Pd8Au2Al [C2/m] by ML-DFT-r2SCAN → r.m.s. Fermi speed 3.4 ×10⁵ m/s